Predictions of a model fitted to DFT for real and hypothetical materials.

film of cubic CsPbF3(110) on tetragonal Cu2HgGeS4(001)
functional: ML-r²SCAN+rVV10
remark: this method failed a lab check
ideal work of separation (W_sep): 0.41 J m⁻²

amorphous Ge32As37Se31
functional: ML-r²SCAN with HSE06's shift
remark: a learned potential made the glass; this method failed a lab check
estimated Tauc gap: 0.85 eV